Output of a DFT surrogate for known or invented materials (not simulated directly)

ML-r2SCAN run on LaTi₂ (Imma, #74) finished: interband ε2 at 1.5 eV = 37.1
ML-r2SCAN run on Ni₃Bi₂Te₃Se₈ (P3̄m1, #164) finished: interband ε2 at 1.5 eV = 25.5
ML-r2SCAN run on Mg₈Ge₂Bi (C2/m, #12) finished: interband ε2 at 1.5 eV = 30.3
ML-r2SCAN run on RhPtAuIn (F4̄3m, #216) finished: interband ε2 at 1.5 eV = 25.1
ML-r2SCAN run on Ti₂MnCoPt₂Ga₂ (P4̄m2, #115) finished: interband ε2 at 1.5 eV = 19.9
ML-r2SCAN run on In21Ga2Cu2Ni3 (C2/m) finished: interband ε2 at 1.5 eV = 42.0
ML-r2SCAN run on Ta₅Sn₂Si (I4/mcm, #140) finished: interband ε2 at 1.5 eV = 26.2
ML-r2SCAN run on CaIr₂Al₉ (P6/mmm, #191) finished: interband ε2 at 1.5 eV = 18.3